ML-r2SCAN+rVV10 predicts that a-Ta0.47Zr0.29Y0.24O2.115 (remark: a learned potential made the glass) has a formation energy of -3.4 eV/atom.

ML-r2SCAN+rVV10 predicts that a-Ga6Nb33Se61 (remark: a learned potential made the glass) has a formation energy of -0.7 eV/atom.

ML-r2SCAN+rVV10 predicts that amorphous Al49Sr23Hf16La12 oxide (remark: a learned potential made the glass) has a formation energy of -3.4 eV/atom.

ML-r2SCAN+rVV10 gives amorphous In78Ga14Zn8 oxide (remark: a learned potential made the glass) a formation energy of -1.8 eV/atom.

ML-r2SCAN+rVV10 gives amorphous Si77B14Al9 oxide (remark: a learned potential made the glass) a formation energy of -2.9 eV/atom.

ML-r2SCAN+rVV10 gives a-Ge10In22S51Sb17 (remark: a learned potential made the glass) a formation energy of -0.3 eV/atom.

ML-r2SCAN+rVV10 gives amorphous Zn49Sn29Sb13Si9 oxide (remark: a learned potential made the glass) a formation energy of -1.8 eV/atom.

ML-r2SCAN+rVV10 predicts that a-Ti0.45Nb0.25Mg0.17Al0.13O1.89 (remark: a learned potential made the glass) has a formation energy of -3.1 eV/atom.

ML-r2SCAN+rVV10 gives amorphous Se81Ta19 oxynitride with 56% N (remark: a learned potential made the glass) a formation energy of -0.8 eV/atom.

ML-r2SCAN+rVV10 predicts that a-Pb0.71Ge0.29O1.29 (remark: a learned potential made the glass) has a formation energy of -1.5 eV/atom.

ML-r2SCAN+rVV10 gives a-Ga0.37Si0.3Zn0.18W0.15O1.785 (remark: a learned potential made the glass) a formation energy of -2.3 eV/atom.

ML-r2SCAN gives Co77Mo15Na8 metallic glass (remark: a learned potential made the glass) a formation energy of 0.3 eV/atom.

ML-r2SCAN+rVV10 predicts that amorphous Al54Si24K22 oxide (remark: a learned potential made the glass) has a formation energy of -3.0 eV/atom.

ML-r2SCAN+rVV10 gives a-B4C96 (2.472 g/cc) (remark: a learned potential made the glass) a formation energy of 0.6 eV/atom.

ML-r2SCAN gives amorphous Ga33Co38B15Sc14 (remark: a learned potential made the glass) a formation energy of -0.2 eV/atom.

ML-r2SCAN gives amorphous Zn66Nb19B15 (remark: a learned potential made the glass) a formation energy of 0.0 eV/atom.

ML-r2SCAN+rVV10 predicts that a-Sb14Se76Sn10 (remark: a learned potential made the glass) has a formation energy of -0.1 eV/atom.

ML-r2SCAN predicts that Fe79Ni21 metallic glass (remark: a learned potential made the glass) has a formation energy of 0.1 eV/atom.

ML-r2SCAN+rVV10 gives a-Ge30Sb13Se57 (remark: a learned potential made the glass) a formation energy of -0.2 eV/atom.

ML-r2SCAN+rVV10 predicts that amorphous Hf51La42Zr7 oxide (remark: a learned potential made the glass) has a formation energy of -3.8 eV/atom.

ML-r2SCAN predicts that amorphous Mo74Cu15Ti11 (remark: a learned potential made the glass) has a formation energy of 0.3 eV/atom.

ML-r2SCAN+rVV10 predicts that a-Al40Sb13Te47 (remark: a learned potential made the glass) has a formation energy of -0.3 eV/atom.

ML-r2SCAN+rVV10 predicts that amorphous Al63Si31B6 oxide (remark: a learned potential made the glass) has a formation energy of -3.1 eV/atom.

ML-r2SCAN+rVV10 gives amorphous Sn82P10Zn8 oxide (remark: a learned potential made the glass) a formation energy of -1.8 eV/atom.